Estimates for ideal, clean interfaces

rhombohedral NaHoS₂ (0001)/cubic ThO₂ (110) by ML-r2SCAN+rVV10 -> W_sep 0.8 J m⁻²
cubic PrB₆ (111)/cubic MgPd (111) by ML-r2SCAN+rVV10 -> W_sep 2.04 J m⁻²
cubic Ir (111)/β-Mg₂Si (111) by ML-r2SCAN+rVV10 (remark: this method failed a lab check: work of separation) -> W_sep 3.12 J m⁻²
Pm-3m TmAu(111) on Pm-3m Ti3AlC(100) by ML-r2SCAN+rVV10 -> W_sep 2.73 J m⁻²
orthorhombic Cu₃Sn (100)/cubic Laves phase YPt₂ (111) by ML-r2SCAN+rVV10 -> W_sep 2.76 J m⁻²
P42/mnm CrO2(100) on I-43m Ca4Al6O13(100) by ML-r2SCAN+rVV10 (remark: this method failed a lab check: work of separation) -> W_sep 1.34 J m⁻²
tetragonal SrTiN₂ (001)/tetragonal WO₃ (001) by ML-r2SCAN+rVV10 -> W_sep 0.95 J m⁻²
orthorhombic HfSi (210)/tetragonal TaP (001) by ML-r2SCAN+rVV10 -> W_sep 3.94 J m⁻²